Surrogate-model predictions

## Fm-3m ScAs(100) on Im-3m Ta(100)
estimated r2SCAN+rVV10 results
work of separation: 2.67 J/m^2